- MgIn2F4 in P42/mbc, #135: ML-HSE06 predicted E_gap 2.4 eV
- ZnGa2Se3 in P3m1, #156: ML-HSE06+D3 predicted E_gap 1.5 eV
- Cu4SnBi2Te in I-42m, #121: ML-HSE06 predicted E_gap 0.0 eV
- Zr4WSe5S4 in C2/m, #12: ML-HSE06 predicted E_gap 0.0 eV
- BaSi2BP4 in I-42m: ML-HSE06+D3 predicted E_gap 0.0 eV
- AgLu5O8 in Pmma: ML-HSE06 predicted E_gap 3.7 eV
- Y2GeSe in R-3m, #166: ML-HSE06 predicted E_gap 0.0 eV
- CuIBr in Pnma, #62: ML-HSE06 predicted E_gap 1.4 eV
- Se16H10O5 in Pc, #7: ML-HSE06 predicted E_gap 2.5 eV
- K11AuMo6O24 in P1: ML-HSE06 predicted E_gap 4.1 eV
- SrLaO2 in I41/amd: ML-HSE06 predicted E_gap 0.0 eV
- Cs6ZrAg2Ge6Sb4 in Ibam, #72: ML-HSE06 predicted E_gap 1.4 eV